Machine-learning estimates for possibly hypothetical materials (not simulated directly).

ML-r2SCAN+rVV10 run on Hg2Au2S [R-3m], (11-26) surface finished: WF = 4.82 eV
ML-r2SCAN+rVV10 run on Sr2Ir2RuRh [Pmm2], (112) surface finished: WF = 3.37 eV
ML-r²SCAN run on Dy2Zr2N3 [C2/m], (100) surface finished: WF = 4.34 eV
ML-r²SCAN run on Pt3Si2 [P2_1/m], (10-1) face finished: WF = 5.03 eV
ML-r²SCAN run on TlHf2Se3 [P63/mmc], (10-12) surface finished: WF = 3.78 eV
ML-r2SCAN+rVV10 run on Hf6Zr2Sc3Pa4P5 [I-4], (100) surface finished: WF = 3.47 eV
ML-r²SCAN run on MoZn2 [Fddd], (001) surface finished: WF = 4.46 eV
ML-r²SCAN run on PtGe [C2/m], (510) surface finished: WF = 4.91 eV
ML-r²SCAN run on UNb4Ag [F-43m], (110) face finished: WF = 3.79 eV
ML-r²SCAN run on Li2In [P6/mmm], (11-24) face finished: WF = 3.37 eV
ML-r²SCAN run on EuZn2Ge2 [I4/mmm], (103) face finished: WF = 3.95 eV
ML-r²SCAN run on CaGa3 [P63/mmc], (10-12) surface finished: WF = 3.53 eV
ML-r²SCAN run on HfMoTc [Imma], (103) face finished: WF = 4.06 eV
ML-r²SCAN run on Nb2Co [I4/mmm], (211) face finished: WF = 3.88 eV
ML-r²SCAN run on Hf6Ga3C4 [P-6m2], (0001) face finished: WF = 4.43 eV
ML-r2SCAN+rVV10 run on Pr4SnBi2 [I-42d], (001) face finished: WF = 3.30 eV